Surrogate-model predictions

At the estimated HSE06 hybrid DFT level, Zr substituting for Hf next to vanadium at an interstitial site in monoclinic hafnium(IV) oxide (remark: shallow levels aren't counted) shows a transition level below conduction band (+2/+1) of 2.44 eV. At the ML-predicted HSE06 hybrid DFT level, In on Zr's site next to Sb on Zr's site in HfZrO4 in Pc (an ordered alloy) (remark: shallow levels aren't counted) shows a transition level below conduction band (+1/0) of 5.05 eV. According to estimated HSE06 hybrid DFT, interstitial Al next to interstitial Cu in α-Al2O3 in R-3c (remark: shallow levels aren't counted) has a transition level below conduction band (+5/+4) of 6.35 eV. At the ML-HSE06 hybrid DFT level, Ag on Zn's site next to Lu on Zn's site in wurtzite ZnO in P63mc (remark: shallow levels aren't counted) shows a transition level below conduction band (+1/0) of 1.8 eV.